Surrogate-model predictions

{"compound": "BaF2(110)/Na2PtO2(001) interface", "method": "ML-estimated r²SCAN+rVV10", "work of separation [J/m²]": 1.18}
{"compound": "LaCu2(0001)/VN(100) interface", "method": "ML-estimated r²SCAN+rVV10", "work of separation [J/m²]": 1.8}
{"compound": "A15 W(100)/WSi2(001) interface", "method": "ML-estimated r²SCAN+rVV10", "work of separation [J/m²]": 5.09}
{"compound": "ScF3(100)/SiSe2(110) interface", "method": "ML-estimated r²SCAN+rVV10", "work of separation [J/m²]": 0.28}